# Values estimated by a neural network (not first-principles results)

We ran ML-r²SCAN+rVV10 with HSE06 band edges on the ML MoSe2/Ti(10-11) interface (remark: this method failed a lab check) and found that its Schottky barrier height for electrons is 0.88 eV.
We ran ML-r²SCAN+rVV10 with HSE06 band edges on monolayer MoTe2 on Ta2Se (remark: this method failed a lab check) and found that its Schottky barrier height for electrons is 0.30 eV.
We ran ML-r²SCAN+rVV10 with HSE06 band edges on monolayer GeS on ZrN(100) (remark: this method failed a lab check) and found that its Schottky barrier height for electrons is 0.38 eV.
When the ML ZrS2/Zr(0001) interface is calculated with ML-r²SCAN+rVV10 with HSE06 band edges (remark: this method failed a lab check), the Schottky barrier height for electrons is 0.56 eV.
When the ML ZrSe2/Fe(110) interface is calculated with ML-r²SCAN+rVV10 with HSE06 band edges (remark: this method failed a lab check), the Schottky barrier height for electrons is 0.31 eV.
We ran ML-r²SCAN+rVV10 with HSE06 band edges on the ML ZrNCl/ZrSiTe interface (remark: this method failed a lab check) and found that its Schottky barrier height for electrons is 0.34 eV.
We ran ML-r²SCAN+rVV10 with HSE06 band edges on the ML SnS/graphite interface (remark: this method failed a lab check) and found that its Schottky barrier height for electrons is 1.65 eV.
We ran ML-r²SCAN+rVV10 with HSE06 band edges on monolayer InSe on Cu3Au(111) (remark: this method failed a lab check) and found that its Schottky barrier height for electrons is 0.28 eV.
When the ML PdSe2/TaSe2 interface is calculated with ML-r²SCAN+rVV10 with HSE06 band edges (remark: this method failed a lab check), the Schottky barrier height for electrons is 1.67 eV.
When monolayer ZrSe2 on Cu3Au(111) is calculated with ML-r²SCAN+rVV10 with HSE06 band edges (remark: this method failed a lab check), the Schottky barrier height for electrons is 0.23 eV.
When the ML WSi2N4/1T-TaSe2 interface is calculated with ML-r²SCAN+rVV10 with HSE06 band edges (remark: this method failed a lab check), the Schottky barrier height for electrons is 2.01 eV.
When monolayer ZrSe3 on Ti3C2Cl2 is calculated with ML-r²SCAN+rVV10 with HSE06 band edges (remark: this method failed a lab check), the Schottky barrier height for electrons is 0.40 eV.
We ran ML-r²SCAN+rVV10 with HSE06 band edges on monolayer MoSSe (Se side down) on ZrSiTe (remark: this method failed a lab check) and found that its Schottky barrier height for electrons is 1.32 eV.
When the ML PbI2/Rh(110) interface is calculated with ML-r²SCAN+rVV10 with HSE06 band edges (remark: this method failed a lab check), the Schottky barrier height for electrons is 0.86 eV.
When monolayer MoTe2 on IrTe2 is calculated with ML-r²SCAN+rVV10 with HSE06 band edges (remark: this method failed a lab check), the Schottky barrier height for electrons is 0.87 eV.
When the ML PtSe2/Ag(110) interface is calculated with ML-r²SCAN+rVV10 with HSE06 band edges (remark: this method failed a lab check), the Schottky barrier height for electrons is 0.70 eV.
We ran ML-r²SCAN+rVV10 with HSE06 band edges on the ML MoSSe (S side down)/Ni(111) interface (remark: this method failed a lab check) and found that its Schottky barrier height for electrons is 0.66 eV.
We ran ML-r²SCAN+rVV10 with HSE06 band edges on the ML PtSe2/ZrSiS interface (remark: this method failed a lab check) and found that its Schottky barrier height for electrons is 0.83 eV.
When the ML TiS3/Pb(111) interface is calculated with ML-r²SCAN+rVV10 with HSE06 band edges (remark: this method failed a lab check), the Schottky barrier height for electrons is 0.19 eV.
We ran ML-r²SCAN+rVV10 with HSE06 band edges on the ML ZrNCl/Cu(111) interface (remark: this method failed a lab check) and found that its Schottky barrier height for electrons is 0.20 eV.
We ran ML-r²SCAN+rVV10 with HSE06 band edges on the ML GaTe/Re(10-10) interface (remark: this method failed a lab check) and found that its Schottky barrier height for electrons is 0.86 eV.
When monolayer PtS2 on Al(100) is calculated with ML-r²SCAN+rVV10 with HSE06 band edges (remark: this method failed a lab check), the Schottky barrier height for electrons is 1.09 eV.
We ran ML-r²SCAN+rVV10 with HSE06 band edges on the ML BiOBr/TaSe2 interface (remark: this method failed a lab check) and found that its Schottky barrier height for electrons is 0.73 eV.
When the ML PdSe2/PdBi2 interface is calculated with ML-r²SCAN+rVV10 with HSE06 band edges (remark: this method failed a lab check), the Schottky barrier height for electrons is 0.62 eV.